Values estimated by a neural network for possibly hypothetical materials

Na2CdAsH (P21/m, monoclinic) was studied in ML-r2SCAN+SOC, where its conduction-band spin-splitting coefficient α equals 0.0000 eV Å.
double perovskite Cs2NaBiBr6 was studied in ML-r2SCAN+SOC, where its conduction-band spin-splitting coefficient α equals 0.0000 eV Å.
Li4Ca2CdSi2N6 (C2/m, monoclinic) was studied in ML-r2SCAN+SOC, where its conduction-band spin-splitting coefficient α equals 0.0000 eV Å.
Sr4CdO5 (R-3m, rhombohedral) was studied in ML-r2SCAN+SOC, where its conduction-band spin-splitting coefficient α equals 0.0000 eV Å.
Within ML-r2SCAN+SOC, Na9Ag3Br10F2 (P213, cubic) is found to have a conduction-band spin-splitting coefficient α of 0.0579 eV Å.
Na2LiBiF6 (R3, rhombohedral) was studied in ML-r2SCAN+SOC, where its conduction-band spin-splitting coefficient α equals 0.2397 eV Å.
Within ML-r2SCAN+SOC, Cs2Cr4O13 (P21/c, monoclinic) is found to have a conduction-band spin-splitting coefficient α of 0.0000 eV Å.
CsK5I6 (C2/m) was studied in ML-r2SCAN+SOC, where its conduction-band spin-splitting coefficient α equals 0.0000 eV Å.
Be15NiO16 (P1, triclinic) was studied in ML-r2SCAN+SOC, where its conduction-band spin-splitting coefficient α equals 0.0441 eV Å.
Within ML-r2SCAN+SOC, CsKBeH4 (Cmcm, orthorhombic) is found to have a conduction-band spin-splitting coefficient α of 0.0000 eV Å.
C22H12F8N6MgCo2 (P-1, triclinic) was studied in ML-r2SCAN+SOC, where its conduction-band spin-splitting coefficient α equals 0.0000 eV Å.
Within ML-r2SCAN+SOC, Na2ZnSiTe4 (Aea2) is found to have a conduction-band spin-splitting coefficient α of 0.1379 eV Å.
Within ML-r2SCAN+SOC, Fr2Ti2Si2Po4PbO14 (P-1) is found to have a conduction-band spin-splitting coefficient α of 0.0000 eV Å.
Cs4TiFe4O10 (P63mc, hexagonal) was studied in ML-r2SCAN+SOC, where its conduction-band spin-splitting coefficient α equals 0.0491 eV Å.
YSCl9 (C2/m, monoclinic) was studied in ML-r2SCAN+SOC, where its conduction-band spin-splitting coefficient α equals 0.0000 eV Å.
RaYSbH2 (Cmcm) was studied in ML-r2SCAN+SOC, where its conduction-band spin-splitting coefficient α equals 0.0000 eV Å.